Neural-network predictions for possibly hypothetical materials (not calculations):

[ML-HSE06 on a learned potential's paths] Rb2Te2Se3O9F2 in Cm, Rb vacancy (V_Rb) diffusion, ion charge: 1, path: the easiest: E_m = 0.7 eV